Predictions of a model fitted to DFT (not simulated directly):

Compound  Space group  Functional  Hole density-of-states effective mass [m₀]
K3NiO2  P41212, #92  ML-r2SCAN  16
Hg3MnBr8  R-3m, #166  ML-r²SCAN+U+rVV10  4
HfNi2SnO6  P-1, #2  ML-r²SCAN+U  7
CaGa2O(BO3)2  R32  ML-r2SCAN  20
C13H13NOSe  P-1, #2  ML-r²SCAN+rVV10  9
FrAcInSbF8  C2221, #20  ML-r2SCAN  6
CeHgFe2Br8  P-1, #2  ML-r²SCAN+U+rVV10  12
GdLiS2  P41212, #92  ML-r2SCAN  1.9
Fr2CdSnSe2O2  Fmm2, #42  ML-r²SCAN+rVV10  3.2
CoZrFe(PO4)3  Pm, #6  ML-r²SCAN+U  11
C6H8F5NTe  P-1  ML-r²SCAN+rVV10  7
S16H13BrN2O3  Cc, #9  ML-r²SCAN+rVV10  10
MnZr(PO4)2  P21/m, #11  ML-r²SCAN+U  17
CdIn2CeCl6  R3, #146  ML-r²SCAN+rVV10  18
Lu4GeS8  F-43m  ML-r2SCAN  5
Fr4EuMg3F12  R-3m, #166  ML-r2SCAN  38